Estimated by a model fitted to DFT

| crystal | symmetry | system | method | remark | result |
|---|---|---|---|---|---|
| baddeleyite-type HfO2 | - | C–H complex (C_i–H_i) | surrogate hybrid DFT (HSE06) | - | binding energy of the complex for (C_i–H_i)^{•} formed from C_i^{×} + H_i^{•} (energy released on pairing) 0.82 eV |
| 4H-SiC | - | Cl substituting for C next to vanadium substituting for C | ML-predicted hybrid DFT (HSE06) | shallow levels aren't counted | (2-/1-) charge transition level below the CBM 0 eV |
| hexagonal GaN | - | Ge–Zn complex (GeGa–ZnGa) | ML-predicted hybrid DFT (HSE06) | - | binding energy of the complex for neutral pair from neutral constituents (energy released on pairing) 3.38 eV |
| monoclinic ZrO2 | P21/c | vacancy–Be complex (V_O–Be_i) | estimated hybrid DFT (HSE06) | - | binding energy of the complex for Fermi level in the middle of the gap (energy released on pairing) -0.53 eV |
| corundum (Al2O3) | - | C–Cu complex (C_Al–Cu_i) | estimated hybrid DFT (HSE06) | - | binding energy of the complex for Fermi level in the middle of the gap (energy released on pairing) 1.25 eV |